Surrogate-model predictions

| Formula | Functional | Remark | Result |
|---|---|---|---|
| TaB(111) deposited on Li$_{2}$O(111) | estimated r2SCAN+rVV10 | this method failed a lab check: work of separation | separation work 1.29 J/m^2 |
| Sr(111) on BaO-ended BaSnO3(001) (cubic perovskite structure) | estimated r2SCAN+rVV10 | this method failed a lab check: a work of adhesion's change between two substrates | ideal work of separation (W$_{sep}$) 0.81 J/m^2 |
| I4/mmm VNi3(101) on P6/mmm NbAu2(10-10) | estimated r2SCAN+rVV10 | - | separation work 5 J/m^2 |
| Cu$_{3}$Au(100) deposited on TiO$_{2}$(100) (P4$_{2}$/mnm) | estimated r2SCAN+rVV10 | this method failed a lab check: work of separation | separation work 1.07 J/m^2 |
| LaPd$_{3}$(111) deposited on Pt$_{2}$Si(100) | estimated r2SCAN+rVV10 | - | separation work 2.85 J/m^2 |
| LaCu$_{2}$(0001) deposited on YPt$_{2}$(110) | estimated r2SCAN+rVV10 | - | separation work 3.22 J/m^2 |
| Y$_{2}$BiO$_{2}$(001) deposited on OsP$_{2}$(101) | estimated r2SCAN+rVV10 | this method failed a lab check: work of separation | separation work 3.3 J/m^2 |
| interface between Ag(001) and C49-structured HfSi$_{2}$(101) | estimated r2SCAN+rVV10 | this method has passed no lab check, and failed one on pairs that react | ideal work of separation (W$_{sep}$) 1.97 J/m^2 |